Machine-learning estimates, not calculations

The Fe_i defect adjacent to an interstitial Be atom in monoclinic HfO2 was studied in ML-predicted HSE06, where its fixed-charge binding energy for Be_i(0) + Fe_i(-2) → Be_i–Fe_i(-2) equals 0.74 eV.

Within ML-estimated HSE06, a single Al atom replacing C next to one F atom in an interstitial position in 4H-SiC (remark: shallow levels aren't counted) is found to have a E(-1/-2) − E_VBM of 2.27 eV.

Within estimated HSE06, C in place of one N atom next to a Cl interstitial in hexagonal GaN (remark: shallow levels aren't counted) is found to have a +1/0 thermodynamic level (from VBM) of 0.52 eV.